Surrogate-model predictions for materials that may not exist (not simulated directly)

We ran ML-r2SCAN+rVV10 on C4H14P2Cu6S2Zn (C2/c, no. 15) and found that its P-wave velocity VP is 3.89 km/s.
When PdAg2Au5 (Ibam, no. 72) is calculated with ML-r2SCAN, the P-wave velocity VP is 3.41 km/s.